Estimates for ideal, clean interfaces

ML-estimated r2SCAN+rVV10 predicts that body-centered cubic Na(110) on top of tetragonal LaOCl(001) (remark: this method failed a lab check: work of separation) has a separation work of 0.25 J/m².
ML-estimated r2SCAN+rVV10 gives 1T-PtTe<sub>2</sub>(0001) on top of hexagonal LaSeF(0001) (remark: this method failed a lab check: work of separation) a separation work of 0.54 J/m².
ML-estimated r2SCAN+rVV10 gives cubic LaMg<sub>2</sub>(111) on top of cubic ZrRu(111) a separation work of 3.34 J/m².
ML-estimated r2SCAN+rVV10 gives A15 Cr<sub>3</sub>Si(111) on top of cubic BP(111)A (remark: this method failed a lab check: work of separation) a separation work of 4.17 J/m².
ML-estimated r2SCAN+rVV10 predicts that I41/amd BaCu2O2(001) on I4/mmm Ba2ZrS4(001) has a separation work of 1.07 J/m².
ML-estimated r2SCAN+rVV10 predicts that trigonal Ag<sub>2</sub>F(01-11) on top of hexagonal Tc(10-11) has a separation work of 2.78 J/m².
ML-estimated r2SCAN+rVV10 gives tetragonal TiAl(110) on top of orthorhombic In<sub>4</sub>Se<sub>3</sub>(100) (remark: this method failed a lab check: work of separation) a separation work of 1.75 J/m².
ML-estimated r2SCAN+rVV10 predicts that R-3m RbTmO2(10-14) on C2/c BiO2(111) has a separation work of 1.46 J/m².